# Neural-network predictions for materials that may not exist

Within ML-DFT (r2SCAN), RbMnPuO6 (P312) is found to have a ΔE$_f$ of -2.26 eV atom⁻¹. TlK3HfS4 (P-43m) was studied in ML-hybrid DFT (HSE06), where its estimated E$_{gap}$ equals 3.84 eV. The (001) surface of K2HgTiTe4 (I-42m) (from the bulk band edges) was studied in ML-hybrid DFT (HSE06), where its E$_{vac}$ − E$_{VBM}$ equals 4.74 eV. Within ML-DFT (r2SCAN), Hf$_4$ZnC$_3$N$_2$ (R-3m) is found to have a ΔE$_f$ of -1.11 eV atom⁻¹. the VPt$_2$/AlAs(001) interface was studied in ML-r2SCAN with HSE06 band edges (remark: this method failed a lab check), where its n-type Schottky barrier equals 0.96 eV. The (010) surface of AgPtZr2F11 (C2/m) (from the bulk band edges) was studied in ML-DFT (r2SCAN), where its E$_{vac}$ − E$_{VBM}$ equals 6.74 eV. Within ML-DFT (r2SCAN), HfInCuS$_4$ (Imma) (at 300 kelvin) is found to have a κ$_L$ (isotopically pure) of 2.94 W m-1 K-1. Within ML-RPBE, the (011) surface of RbZr5S8 (C2/m) is found to have a H adsorption energy (RPBE) of 0.26 eV.